{"compound": "VNi2 on an AlN (0001) substrate", "method": "ML-r2SCAN", "interface energy [J/m²]": 2.64}
{"compound": "NbRh3 on a GaP (001) substrate", "method": "ML-r2SCAN", "interface energy [J/m²]": 0.29}
{"compound": "Pd3Pb on an AlN (0001) substrate", "method": "ML-r2SCAN", "interface energy [J/m²]": 2.00}
{"compound": "HfW2 on BeTe(001)", "method": "ML-r2SCAN", "interface energy [J/m²]": 1.12}
{"compound": "YAs on a 4H-SiC (000-1) substrate", "method": "ML-r2SCAN", "interface energy [J/m²]": 2.27}
{"compound": "FeB4 on a Si (110) substrate, with B segregation", "method": "ML-r2SCAN", "interface energy [J/m²]": 1.21}
{"compound": "Ti3Au on an AlN (10-10) substrate", "method": "ML-r2SCAN", "interface energy [J/m²]": 1.68}
{"compound": "Ti3Ga on SiGe(110)", "method": "ML-r2SCAN", "interface energy [J/m²]": 0.11}
{"compound": "NiZn on AlSb(001)", "method": "ML-r2SCAN", "interface energy [J/m²]": 0.72}
{"compound": "WP2 on a Ge (001) substrate", "method": "ML-r2SCAN", "interface energy [J/m²]": 1.46}
{"compound": "Sc5Sn3 on a Ga2AsP (110) substrate", "method": "ML-r2SCAN", "interface energy [J/m²]": -0.74}
{"compound": "Mo3Ge on a Si (110) substrate, with Ga segregation", "method": "ML-r2SCAN", "interface energy [J/m²]": 1.01}
{"compound": "La on a ZnS (110) substrate", "method": "ML-r2SCAN", "interface energy [J/m²]": -4.85}
{"compound": "YSb on a GaN (0001) substrate", "method": "ML-r2SCAN", "interface energy [J/m²]": 0.77}
{"compound": "Zr2Rh on an O-terminated diamond (001) substrate", "method": "ML-r2SCAN", "interface energy [J/m²]": -5.97}
{"compound": "HfSi2 on a Cd2SeTe (001) substrate", "method": "ML-r2SCAN", "interface energy [J/m²]": -0.09}